# Estimates from a network trained on simulations for possibly hypothetical materials

compound & space group & functional & interband part of Im ε(ω) at a photon energy of 5 eV \\
\hline
ZrTa2P & Cmcm & ML-DFT-r2SCAN & 11.6 \\
KSbO3-type La$_{3}$Ir$_{3}$O$_{11}$ & - & ML-DFT-r2SCAN & 4.99 \\
TaNi$_{2}$Sb$_{2}$ (tantalum nickel antimonide) & Pnma, orthorhombic & ML-r2SCAN+rVV10 & 10.4 \\
CaLaPd2Ge4 & Amm2 & ML-DFT-r2SCAN & 7.77 \\
Ba10Sr3Zn3Ir3 & Amm2 & ML-DFT-r2SCAN & 2.54 \\
Mo-Pt-Au compound MoPt$_{2}$Au & R3m, rhombohedral & ML-DFT-r2SCAN & 7.63 \\
TaNi2P2 & C2/m & ML-DFT-r2SCAN & 10.2 \\
Ti-Cu-Al compound TiCu$_{6}$Al$_{6}$ & Immm, orthorhombic & ML-DFT-r2SCAN & 8.7 \\
BaPdPtSi$_{2}$ (barium palladium platinum silicide) & I$\bar{4}$m2, tetragonal & ML-DFT-r2SCAN & 5.94 \\
LaW$_{2}$B$_{6}$ (lanthanum tungsten boride) & Immm, orthorhombic & ML-DFT-r2SCAN & 10.4 \\
MnNi$_{14}$Ge$_{3}$S$_{13}$ & P$\bar{4}$3m, cubic & ML-DFT-r2SCAN & 5.28 \\
BaAg$_{2}$TeSe$_{4}$ & I222, orthorhombic & ML-r2SCAN+rVV10 & 5.80 \\
La-Y-Ru compound La$_{2}$YRu$_{9}$ & Pbcm, orthorhombic & ML-DFT-r2SCAN & 9.0 \\
Sr$_{2}$Co$_{2}$P$_{2}$N & C2/m, monoclinic & ML-DFT-r2SCAN & 6.08 \\
Nb$_{3}$Ru$_{4}$Ge (niobium ruthenium germanide) & R$\bar{3}$m, rhombohedral & ML-DFT-r2SCAN & 15.2 \\
Cu-Au-Ga compound Cu$_{2}$Au$_{8}$Ga$_{3}$ & Cmmm, orthorhombic & ML-DFT-r2SCAN & 4.74 \\
PtTi$_{4}$N$_{3}$ (platinum titanium nitride) & I4mm, tetragonal & ML-DFT-r2SCAN & 8.9 \\
HfAlSc & Cmcm & ML-DFT-r2SCAN & 7.52 \\
LaPdNiGe$_{2}$ (lanthanum palladium nickel germanide) & I$\bar{4}$2m, tetragonal & ML-DFT-r2SCAN & 9.1 \\
La4Cu9Al13 & P-6m2 & ML-DFT-r2SCAN & 7.73 \\
SrFe(BO$_{3}$)$_{2}$ & C2/c, monoclinic & ML-DFT-r2SCAN & 1.14 \\
Ba-Mg-Ga compound Ba$_{2}$Mg$_{6}$Ga$_{3}$ & P$\bar{6}$2m, hexagonal & ML-DFT-r2SCAN & 3.00 \\
Mg-Co-Cu compound MgCoCu & Imma, orthorhombic & ML-DFT-r2SCAN & 5.23 \\
Au3Ga4Al2 & P-3m1 & ML-DFT-r2SCAN & 3.94 \\
La-Ta-Ag compound La$_{2}$TaAg & P4/mmm, tetragonal & ML-DFT-r2SCAN & 5.80 \\
W-Pt-Ga compound W$_{2}$Pt$_{3}$Ga & P4/m, tetragonal & ML-DFT-r2SCAN & 11.7 \\
Pd-Ag-Bi compound Pd$_{5}$Ag$_{2}$Bi$_{2}$ & C2/m, monoclinic & ML-DFT-r2SCAN & 6.15 \\
Pd$_{2}$Ag$_{3}$Si$_{2}$ (palladium silver silicide) & C2/m, monoclinic & ML-DFT-r2SCAN & 6.34 \\
MnBe$_{2}$As$_{2}$Pd & R$\bar{3}$m, rhombohedral & ML-DFT-r2SCAN & 9.8 \\
MgPd5Te2 & Immm & ML-DFT-r2SCAN & 5.58 \\
Ti3NiIr2VAl2 & Amm2 & ML-DFT-r2SCAN & 10.8 \\
Ra-Ca-Bi compound RaCaBi & P4/nmm, tetragonal & ML-r2SCAN+rVV10 & 6.06 \\